Calculated results with some random noise added

formula, space group, system, method, long-range migration barrier (in all three dimensions) [eV]
C, Fd-3m, "Au migration by the interstitial mechanism, diamond-cubic, charge +1", approximate HSE06, 5.01